Estimated by a model fitted to DFT

Within ML-predicted HSE06, the Ge_{Hf}-La_{Hf} associate in HZO (Pc) (alloy with ordered site occupancy) is found to have a pairing energy (Ge_{Hf}⁺¹ + La_{Hf}⁰ ⇌ (Ge_{Hf}–La_{Hf})⁺¹, > 0 is attractive) of 0.6 eV.